Machine-learning estimates, not calculations

ML-HSE06 gives an extra Be atom between lattice sites next to the Ca_Hf substitutional defect in monoclinic HfO2 a binding energy, neutral complex from neutral partners of 7.71 eV.
ML-estimated HSE06 predicts that Hf on Si's site next to Zr on Si's site in β-Si3N4 has a binding energy at E_F = the valence band's top of 0.06 eV.
ML-estimated HSE06 predicts that the Li_Al-Mg_Al pair in α-Al2O3 has a binding energy of the neutral pair of 0.87 eV.
estimated hybrid DFT (HSE06) predicts that As on Si's site next to interstitial vanadium (V, which isn't a vacancy) in diamond cubic Si [Fd-3m] has an E_bind (neutral pair from neutral constituents, > 0 is attractive) of 0.49 eV.
ML-HSE06 predicts that a complex of Be in place of one Si atom and a Re_C substitution in 3C-SiC has a binding energy of the 0 complex of 3.71 eV.
surrogate HSE06 predicts that a single As atom replacing N and Zn on the Al sublattice on neighbouring sites in wurtzite AlN has a binding energy (positive if they attract) (As_N(+2) + Zn_Al(0) → As_N–Zn_Al(+2)) of 2.26 eV.
estimated HSE06 gives aluminum at a silicon site next to calcium replacing a silicon atom in α-quartz SiO2 a pair binding energy (Al_Si(0) + Ca_Si(0) → Al_Si–Ca_Si(0)) of 1.92 eV.
surrogate HSE06 predicts that the Mg_Zr-H_i pair in Hf0.5Zr0.5O2 in hafnia's polar orthorhombic form, with Hf and Zr in alternate (001) planes has a binding energy associated with Mg_Zr(0) + H_i(+1) → Mg_Zr–H_i(+1) of 0.62 eV.
estimated HSE06 gives the Ga_O-H_i pair in cuprite Cu2O a binding energy (attraction positive) for Ga_O(+1) + H_i(+1) → Ga_O–H_i(+2) of 1.02 eV.
surrogate DFT-HSE06 gives vanadium (V, which isn't a vacancy) on C's site next to interstitial K in C [Fd-3m] a binding energy (positive if they attract) (vanadium_C(0) + K_i(+1) → vanadium_C–K_i(+1)) of 0.75 eV.
ML-estimated HSE06 gives a complex of a V_Si vacancy and interstitial iron in ZrSiO4 [I41/amd] an association energy for v_Si(0) + Fe_i(+3) → v_Si–Fe_i(+3) of 2.81 eV.
surrogate HSE06 gives the C_O-Mn_Ti pair in rutile TiO2 [P42/mnm] a binding energy evaluated at the host's own trapped hole's level of -0.01 eV.
ML-predicted HSE06 predicts that a complex of substitutional C on the La sublattice and a Sb atom occupying a La site in hexagonal La2O3 has an association energy for C_La(-5) + Sb_La(-2) → C_La–Sb_La(-7) of 0.1 eV.
ML-HSE06 gives the nearest-neighbour configuration of a single La atom replacing Zr and the Sb-on-Zr substitution in monoclinic ZrO2 a binding energy of the 0 complex of 0.42 eV.
ML-estimated HSE06 gives the nearest-neighbour pair of B occupying one Be site and C on the O sublattice in wurtzite BeO an energy lowering upon pairing, B_Be(+1) + C_O(-2) → B_Be–C_O(-1) of 3.46 eV.
estimated HSE06 predicts that W replacing a Sr atom beside K substituting for Sr in tetragonal SrTiO3 has a binding energy (positive if they attract) (K_Sr(-1) + W_Sr(+3) → K_Sr–W_Sr(+2)) of 0.17 eV.